Machine-learning estimates, not calculations

Crystal	Theory	Remark	Interfacial work of separation [J m-2]
diamond-type C(001)/TiAl(101) interface	surrogate r²SCAN+rVV10	this method failed its lab check	3.94
MgAu(100)/ferroelectric orthorhombic ZrO2(100) interface	surrogate r²SCAN+rVV10	this method failed a lab check: work of separation	1.48
LaNbO4(110)/MgBr2(0001) interface	surrogate r²SCAN+rVV10	-	0.3
Mo3Ge(100)/OsSi(100) interface	surrogate r²SCAN+rVV10	this method failed a lab check: work of separation	5.24